Estimated by a model fitted to DFT

Ni5Ge3 (110) [C2]/Er (10-10) [P6_3/mmc] stack
functional: ML-r2SCAN+rVV10
W_sep: 3.7 J m-2